Machine-learning estimates, not calculations

| formula | space group | system | theory | result |
|---|---|---|---|---|
| Ga2O3 (gallia) | C2/m, no. 12 | interstitial Y diffusion, β-phase, q = +3 | ML-r²SCAN | migration barrier 1.02 eV |
| 4H-carborundum | - | B-Sb pair (B_C–Sb_Si) | ML-predicted HSE06 | binding energy Eb (positive if bound) for (B_C–Sb_Si)× from B_C′ + Sb_Si• 1.02 eV |